# Machine-learning estimates for possibly hypothetical materials (not calculations)

We ran ML-r²SCAN with HSE06 band edges on Fe at the Zn position (Fe_Zn) in CdZnSi2P4 (space group No. 82) (in the growth that favours it most) (remark: further charges may be stable) and found that its defect formation energy E^f for a mid-gap Fermi level is 0.74 eV.

We ran ML-r²SCAN with HSE06 band edges on Mg at the Na position (Mg_Na) in moskvinite KNa2YSi6O15 (in the growth that favours it most) (remark: further charges may be stable) and found that its defect formation energy E^f for a mid-gap Fermi level is -0.59 eV.

We ran ML-r²SCAN with HSE06 band edges on a Si interstitial (Si_i) in Ca2SiO4 (dicalcium silicate) (space group No. 122) (in the growth that favours it most) (remark: further charges may be stable) and found that its defect formation energy E^f for a mid-gap Fermi level is 3.66 eV.

We ran ML-r²SCAN+rVV10 with HSE06 band edges on Zn on Ca's site in SrCaSe2 (space group P4/nmm) (in the growth that favours it most) (remark: further charges may be stable) and found that its defect formation energy E^f for a mid-gap Fermi level is 1.10 eV.

We ran an ML model of the study of a defect (r²SCAN, against HSE06's band edges) on Ag in an interstitial position (Ag_i) in Cu2CdSnSe2S2 (space group No. 5) (remark: further charges may be stable) and found that its defect formation energy (DFE) with EF at the center of the band gap, under defect-favoring growth conditions is 1.12 eV.

When Zr at the Ti position (Zr_Ti) in TiGe53 (space group No. 216) (in the growth that favours it most) is calculated with ML-r²SCAN with HSE06 band edges (remark: further charges may be stable), the defect formation energy E^f for a mid-gap Fermi level is 0.75 eV.

When Cu at the Be position (Cu_Be) in BeSe (beryllium selenide) (space group No. 216) (in the growth that favours it most) is calculated with ML-r²SCAN with HSE06 band edges (remark: further charges may be stable), the defect formation energy E^f for a mid-gap Fermi level is 0.17 eV.

We ran ML-r²SCAN with HSE06 band edges on N at the S position (N_S) in Y3GaS6 (space group No. 36) (in the growth that favours it most) (remark: further charges may be stable) and found that its defect formation energy E^f for a mid-gap Fermi level is 1.79 eV.